A fitted model's guesses (not first-principles results)

With ML-r2SCAN, we obtain for V2Cu3Sb4 in P63/mmc an estimated electronic band gap of 0.0 eV.
Calculations on Na2MgSiO4 in Pc, #7 with an ML model of a calculation of effective masses (r²SCAN on HSE06's structure, without spin-orbit coupling) yield an average effective mass of holes of 8 m_0.
With ML-r2SCAN, we obtain for LiSrInF6 in P312, #149 a CBM effective mass of 0.7 m_0.
With ML-r2SCAN, we obtain for HfScCr2W2 (0001) in P-3m1, #164 a work function Φ of 3.1 eV.
With ML-r²SCAN with HSE06 band edges, we obtain for Mo on La's site in La2Mo3O12 in Pbcn (in the growth that favours it most) (remark: further charges may be stable) a ΔH_f (E_F = E_VBM + E_g/2) of 1.6 eV.
Calculations on Sn5GaTe4 (112) in I4/mmm, #139 with ML-r2SCAN yield a surface energy per unit area of 0.2 J/m².
With ML-r2SCAN, we obtain for CaSO4 in Cmce, #64 an ε_s of 7.
With ML-HSE06 on a learned potential's paths, we obtain for Cu hopping between interstitial positions in Nd2Ga3CuO9 in P21/m, #11 (ion charge: 2, path: the easiest) a migration barrier of 0.5 eV.